Neural-network predictions for known or invented materials:

Task: estimate the ML-r2SCAN+U result for MoO5U (Pcca) (remark: without LO-TO splitting).
Answer: top optical phonon 884 cm-1

Task: estimate the ML-DFT-r2SCAN result for CaHfO8V2 (I-4m2) (remark: without LO-TO splitting).
Answer: top optical phonon 946 cm-1

Task: estimate the ML-DFT-r2SCAN result for Cu3PbS4SbTe (R32) (remark: without LO-TO splitting).
Answer: top optical phonon 310 cm-1

Q: What does ML-DFT-r2SCAN give for CuGd2Mo2O14S2 (C2/c) (remark: without LO-TO splitting)?
A: The top optical phonon is 1139 cm-1.

Task: estimate the ML-DFT-r2SCAN result for CaGaSiO4F (C2/c) (remark: without LO-TO splitting).
Answer: top optical phonon 981 cm-1

Task: estimate the ML-DFT-r2SCAN result for Ba2Ga2O5 (C2/c) (remark: without LO-TO splitting).
Answer: top optical phonon 753 cm-1

Q: What does ML-DFT-r2SCAN give for Na3B5O9·H2O (Pca21) (remark: without LO-TO splitting)?
A: The top optical phonon is 3359 cm-1.

Q: What does ML-DFT-r2SCAN give for CsEuNaO5Ta (R3m) (remark: without LO-TO splitting)?
A: The top optical phonon is 781 cm-1.

Q: What does ML-DFT-r2SCAN give for O14S2Sm2Te2Zn (P21/c) (remark: without LO-TO splitting)?
A: The top optical phonon is 1184 cm-1.

Task: estimate the ML-DFT-r2SCAN result for Ag3BiTe6Y2 (C2/m) (remark: without LO-TO splitting).
Answer: top optical phonon 154 cm-1

Q: What does ML-HSEsol give for AgGa3As2Te2 (P-4m2) (remark: without LO-TO splitting)?
A: The top optical phonon is 263 cm-1.

Q: What does ML-DFT-r2SCAN give for B6Be4O12S (R3c) (remark: without LO-TO splitting)?
A: The top optical phonon is 1285 cm-1.

Q: What does ML-DFT-r2SCAN give for La2Zn6Ge3 (P-62m) (remark: without LO-TO splitting)?
A: The top optical phonon is 239 cm-1.

Task: estimate the ML-DFT-r2SCAN result for CoLiTi (P4/nmm) (remark: without LO-TO splitting).
Answer: top optical phonon 387 cm-1

Task: estimate the ML-r2SCAN+rVV10 result for ordered Ba0.5Sr0.5LiAs (P-3m1) (remark: without LO-TO splitting).
Answer: top optical phonon 360 cm-1

Q: What does ML-DFT-r2SCAN give for F6GeSr (R-3) (remark: without LO-TO splitting)?
A: The top optical phonon is 635 cm-1.

Q: What does ML-DFT-r2SCAN give for K2Mo2O7 (Cmce) (remark: without LO-TO splitting)?
A: The top optical phonon is 970 cm-1.

Task: estimate the ML-r2SCAN+rVV10 result for AlInSe3TeZn (P1) (remark: without LO-TO splitting).
Answer: top optical phonon 357 cm-1

Q: What does ML-r2SCAN+U give for CuMgSnVO6 (P21/c) (remark: without LO-TO splitting)?
A: The top optical phonon is 799 cm-1.

Task: estimate the ML-DFT-r2SCAN result for CaCoO2 (P3121) (remark: without LO-TO splitting).
Answer: top optical phonon 645 cm-1

Task: estimate the ML-DFT-r2SCAN result for Cl3O3SbSr3 (Pnma) (remark: without LO-TO splitting).
Answer: top optical phonon 673 cm-1

Task: estimate the ML-r2SCAN+rVV10 result for Br8MoTa2 (P-6m2) (remark: without LO-TO splitting).
Answer: top optical phonon 281 cm-1

Task: estimate the ML-DFT-HSE06 result for HfTiO4 (I41/amd) (remark: without LO-TO splitting).
Answer: top optical phonon 892 cm-1

Task: estimate the ML-DFT-r2SCAN result for cubic perovskite BaF3Li (remark: without LO-TO splitting).
Answer: top optical phonon 356 cm-1